## a-Ge12Si13Se50S25
ML-r2SCAN+rVV10 results
remark: a learned potential made the glass
formation energy E_f: -0.27 eV/atom

## a-(Al2O3)0.493(GeO2)0.313(SrO)0.194
ML-r2SCAN+rVV10 results
remark: a learned potential made the glass
formation energy E_f: -2.89 eV/atom

## a-B23C8N21H48 (at.%, ρ = 1.651 g/cm³)
ML-r2SCAN+rVV10 results
remark: a learned potential made the glass
formation energy E_f: -0.46 eV/atom

## a-Al34Cr7B59
ML-r²SCAN results
remark: a learned potential made the glass
formation energy E_f: -0.01 eV/atom